CeAu4Si2 [No. 65] by ML-r²SCAN -> Drude plasma energy ħΩ_p 4.83 eV
NdCr$_6$Se$_8$ [R$\bar{3}$, rhombohedral] by ML-r2SCAN+rVV10, from the Fermi surface -> average plasma frequency 0.96 eV
Ca12Ga12Bi3As [Cmmm] by ML-r²SCAN -> Drude plasma energy ħΩ_p 1.97 eV
PtTa$_5$Nb$_4$ [P4/mmm, tetragonal] by ML-r²SCAN -> Drude plasma energy ħΩ_p 5.73 eV
OMn$_2$Al$_5$ [I4/mmm, tetragonal] by ML-r²SCAN -> Drude plasma energy ħΩ_p 3.23 eV
Al$_5$Zn$_3$BMo [P4$_2$/mmc, tetragonal] by ML-r²SCAN -> Drude plasma energy ħΩ_p 3.80 eV
Ti$_2$MoGa [P4/mmm, tetragonal] by ML-r²SCAN -> Drude plasma energy ħΩ_p 4.03 eV
Rh$_9$IrSr$_2$ [P4/mmm, tetragonal] by ML-r²SCAN -> Drude plasma energy ħΩ_p 4.32 eV